Estimates for ideal, clean interfaces

ML-r2SCAN+rVV10 run on Ta3Al2C (100) (P4132)/NdN (100) (Fm-3m) junction (remark: this method failed a lab check: work of separation) finished: interface separation energy = 2.5 J/m2
ML-r2SCAN+rVV10 run on NiSb (10-10) (P63/mmc)/ScRh3 (100) (Pm-3m) junction finished: interface separation energy = 2.8 J/m2
ML-r2SCAN+rVV10 run on Nb (110) (Im-3m)/Ta2AlC (0001) (P63/mmc) junction finished: interface separation energy = 5.5 J/m2
ML-r2SCAN+rVV10 run on Pm-3m VIr3(100) on Pnma SrRuO3(100) finished: interface separation energy = 3.3 J/m2
ML-r2SCAN+rVV10 run on P6/mmm HfB2(0001) on Pnma TiSi(001) finished: interface separation energy = 3.9 J/m2
ML-r2SCAN+rVV10 run on HfSi (001) (Pnma)/SrMg2As2 (0001) (P-3m1) junction (remark: this method failed a lab check: work of separation) finished: interface separation energy = 1.4 J/m2
ML-r2SCAN+rVV10 run on Cu(001) on Bi2O3(010) (bismite structure) (remark: this method failed a lab check: a work of adhesion's change between two substrates) finished: work of interfacial separation per unit area = 0.9 J/m2
ML-r2SCAN+rVV10 run on Al (001)–W5Si3 (101) interface (remark: this method has passed no lab check, and failed one on pairs that react) finished: work of interfacial separation per unit area = 3.2 J/m2
ML-r2SCAN+rVV10 run on Sc2Te3 (001) (Fddd)/BaZrO3 (110) (Pm-3m) junction finished: interface separation energy = 1.5 J/m2
ML-r2SCAN+rVV10 run on TiSe2 (0001) (P-3m1)/FeSn (20-21) (P6/mmm) junction finished: interface separation energy = 0.8 J/m2
ML-r2SCAN+rVV10 run on LaCu2 (10-10) (P6/mmm)/YCo5 (10-10) (P6/mmm) junction finished: interface separation energy = 3.5 J/m2
ML-r2SCAN+rVV10 run on Au (001)–WO2 (111) interface (remark: this method has passed no lab check, and failed one on pairs that react) finished: work of interfacial separation per unit area = 1.6 J/m2
ML-r2SCAN+rVV10 run on ZrS3 (001) (P21/m)/ZnSnF6 (01-12) (R-3) junction finished: interface separation energy = 0.2 J/m2
ML-r2SCAN+rVV10 run on Pm-3m PrB6(111) on Cmcm Pd3Te2(021) finished: interface separation energy = 1.7 J/m2
ML-r2SCAN+rVV10 run on ThRh3 (100) (Pm-3m)/TiPtGe (100) (F-43m) junction (remark: this method failed a lab check: work of separation) finished: interface separation energy = 4.1 J/m2
ML-r2SCAN+rVV10 run on CoPt (001) (P4/mmm)/CoSi (100) (P213) junction finished: interface separation energy = 3.8 J/m2
ML-r2SCAN+rVV10 run on Pnma LaYO3(110) on Pn-3m Cu2O(111) finished: interface separation energy = 1.8 J/m2
ML-r2SCAN+rVV10 run on CaSnO3 (001) (Pnma)/Ho2O2Se (01-11) (P-3m1) junction finished: interface separation energy = 1.1 J/m2
ML-r2SCAN+rVV10 run on ScGe (111) (Cmcm)/Pb (110) (Fm-3m) junction finished: interface separation energy = 1.1 J/m2
ML-r2SCAN+rVV10 run on P63/mmc Re(0001) on I-42d ZnCN2(110) (remark: this method failed a lab check: work of separation) finished: interface separation energy = 1.2 J/m2
ML-r2SCAN+rVV10 run on NiSb (10-11) (P63/mmc)/BaB2O4 (11-20) (R3c) junction (remark: this method failed a lab check: work of separation) finished: interface separation energy = 0.9 J/m2
ML-r2SCAN+rVV10 run on Ni2B (110) (I4/mcm)/Ti5Te4 (100) (I4/m) junction finished: interface separation energy = 1.6 J/m2
ML-r2SCAN+rVV10 run on Cu2SnTe3 (010) (Imm2)/NdPt2 (110) (Fd-3m) junction finished: interface separation energy = 1.7 J/m2
ML-r2SCAN+rVV10 run on Fm-3m Al(110) on I4/mcm Mo5Ge3(110) finished: interface separation energy = 3.1 J/m2
ML-r2SCAN+rVV10 run on Cs2ZrCl6 (111) (Fm-3m)/ZnAl2S4 (111) (Fd-3m) junction finished: interface separation energy = 0.6 J/m2
ML-r2SCAN+rVV10 run on CuCl (110) (F-43m)/CaGe2O5 (10-1) (P-1) junction finished: interface separation energy = 0.8 J/m2
ML-r2SCAN+rVV10 run on Al (111)–Ti-terminated CaTiO3 (010) interface (remark: this method failed a lab check: a work of adhesion's change between two substrates) finished: work of interfacial separation per unit area = 1.5 J/m2
ML-r2SCAN+rVV10 run on ThRh3 (110) (Pm-3m)/ZnGa2O4 (110) (Fd-3m) junction (remark: this method failed a lab check: work of separation) finished: interface separation energy = 3.1 J/m2
ML-r2SCAN+rVV10 run on Pt2Si (100) (I4/mmm)/Mo2N (001) (I41/amd) junction finished: interface separation energy = 2.9 J/m2
ML-r2SCAN+rVV10 run on V3Sb (111) (Pm-3n)/FeNi3 (100) (Pm-3m) junction finished: interface separation energy = 4.5 J/m2
ML-r2SCAN+rVV10 run on TiSi2 (001) (Fddd)/Fe (110) (Im-3m) junction finished: interface separation energy = 4.9 J/m2
ML-r2SCAN+rVV10 run on Si (110) (Fd-3m)/PbTiO3 (110) (Pm-3m) junction finished: interface separation energy = 2.1 J/m2